# Neural-network predictions for real and hypothetical materials

Task: estimate the ML-r²SCAN+rVV10 result for baddeleyite-type ZrO2(111) with a W(110) overlayer (remark: this method failed a lab check).
Answer: interfacial work of separation 1.85 J m⁻²